Estimates, from a fitted model

Columns: ML-estimated lattice constant c [Å]; ML-estimated polycrystalline bulk modulus [GPa]
PCuSi (P63/mmc): 12.01, 90
Sr0.85Eu0.15ZrO3 (I4/mcm): 9.74, 150
Au2CeSb2 (I4/mmm): 10.99, 79
Cs2CuCl1.23Br2.77 (I4/mmm): 16.25, 15
NiSePt (P4/nmm): 6.13, 150
Ca2MgNO2 (R-3m): 16.18, 110
Zn2Li8Si3 (R3c): 14.52, 39
Ca0.05Zn0.95O (P63mc): 7.32, 130